| Crystal | Symmetry | Method | Shear modulus G [GPa] |
|---|---|---|---|
| Ba3Er2O5Cl2 | I4/mmm, no. 139 | ML-r²SCAN | 37.5 |